* SrSn0.5Ti0.5O3–Y0.5Bi0.5ScO3 heterointerface on a (001) SrTiO3 substrate: an ML model of a dielectric-dependent hybrid with spin–orbit coupling (remark: this method failed a lab check) valence-band edge of SrSn0.5Ti0.5O3 above that of Y0.5Bi0.5ScO3 -1.40 eV
* Ba0.5Ca0.5TiO3–calcium hafnate heterointerface on a (001) K0.5Ag0.5Ta0.5Nb0.5O3 substrate: an ML model of a dielectric-dependent hybrid with spin–orbit coupling (remark: this method failed a lab check) valence-band edge of Ba0.5Ca0.5TiO3 above that of CaHfO3 0.66 eV
* β-In0.25Ga1.75O3/β-AlIn0.5Ga0.5O3 on β-Al0.75Ga1.25O3(010): an ML model of a dielectric-dependent hybrid with spin–orbit coupling (remark: this method failed a lab check) valence-band edge of β-In0.25Ga1.75O3 above that of β-AlIn0.5Ga0.5O3 0.00 eV
* β-AlIn0.25Ga0.75O3–β-Al0.25In0.25Ga1.5O3 heterointerface on a (−201) β-AlGaO3 substrate: an ML model of a dielectric-dependent hybrid with spin–orbit coupling (remark: this method failed a lab check) valence-band edge of β-AlIn0.25Ga0.75O3 above that of β-Al0.25In0.25Ga1.5O3 -0.18 eV
* β-In0.25Ga1.75O3–β-Al1.25Ga0.75O3 heterointerface on a (001) β-Al0.5In0.25Ga1.25O3 substrate: an ML model of a dielectric-dependent hybrid with spin–orbit coupling (remark: this method failed a lab check) valence-band edge of β-In0.25Ga1.75O3 above that of β-Al1.25Ga0.75O3 0.18 eV
* K0.5Ag0.5NbO3–LaAl0.5In0.5O3 heterointerface on a (001) KTaO3 substrate: an ML model of a dielectric-dependent hybrid with spin–orbit coupling (remark: this method failed a lab check) valence-band edge of K0.5Ag0.5NbO3 above that of LaAl0.5In0.5O3 0.50 eV
* Sr0.5Ca0.5SnO3–CaHf0.25Ti0.75O3 heterointerface on a (001) SrTiO3 substrate: an ML model of a dielectric-dependent hybrid with spin–orbit coupling (remark: this method failed a lab check) valence-band edge of Sr0.5Ca0.5SnO3 above that of CaHf0.25Ti0.75O3 -0.67 eV
* β-Al1.25In0.25Ga0.5O3–β-Al0.5Ga1.5O3 heterointerface on a (−201) β-Al0.5Ga1.5O3 substrate: an ML model of a dielectric-dependent hybrid with spin–orbit coupling (remark: this method failed a lab check) valence-band edge of β-Al1.25In0.25Ga0.5O3 above that of β-Al0.5Ga1.5O3 -0.04 eV
* lanthanum indate–KTa0.25Sb0.75O3 heterointerface on a (001) SrTiO3 substrate: an ML model of a dielectric-dependent hybrid with spin–orbit coupling (remark: this method failed a lab check) valence-band edge of LaInO3 above that of KTa0.25Sb0.75O3 0.90 eV
* β-Al1.25In0.5Ga0.25O3–β-Al0.25In0.5Ga1.25O3 heterointerface on a (−201) β-Ga2O3 substrate: an ML model of a dielectric-dependent hybrid with spin–orbit coupling (remark: this method failed a lab check) valence-band edge of β-Al1.25In0.5Ga0.25O3 above that of β-Al0.25In0.5Ga1.25O3 -0.29 eV
* β-Al0.75Ga1.25O3–β-Al0.5In0.5GaO3 heterointerface on a (010) β-In0.75Ga1.25O3 substrate: an ML model of a dielectric-dependent hybrid with spin–orbit coupling (remark: this method failed a lab check) valence-band edge of β-Al0.75Ga1.25O3 above that of β-Al0.5In0.5GaO3 -0.09 eV
* β-Al0.75Ga1.25O3–β-Al1.5In0.5O3 heterointerface on a (−201) β-Al0.25Ga1.75O3 substrate: an ML model of a dielectric-dependent hybrid with spin–orbit coupling (remark: this method failed a lab check) valence-band edge of β-Al0.75Ga1.25O3 above that of β-Al1.5In0.5O3 -0.08 eV
* β-Al1.5In0.25Ga0.25O3/β-Al0.5In0.25Ga1.25O3 on β-Al0.5Ga1.5O3(010): an ML model of a dielectric-dependent hybrid with spin–orbit coupling (remark: this method failed a lab check) valence-band edge of β-Al1.5In0.25Ga0.25O3 above that of β-Al0.5In0.25Ga1.25O3 -0.30 eV
* Sr0.5Ca0.5HfO3–silver niobate heterointerface on a (001) LaScO3 substrate: an ML model of a dielectric-dependent hybrid with spin–orbit coupling (remark: this method failed a lab check) valence-band edge of Sr0.5Ca0.5HfO3 above that of AgNbO3 -1.29 eV
* AgNbO3/PbHfO3 on SrHfO3(001): an ML model of a dielectric-dependent hybrid with spin–orbit coupling (remark: this method failed a lab check) valence-band edge of AgNbO3 above that of PbHfO3 0.01 eV
* silver tantalate–SrGeS3 heterointerface on a (001) PbZr0.5Ge0.5O3 substrate: an ML model of a dielectric-dependent hybrid with spin–orbit coupling (remark: this method failed a lab check) valence-band edge of AgTaO3 above that of SrGeS3 0.48 eV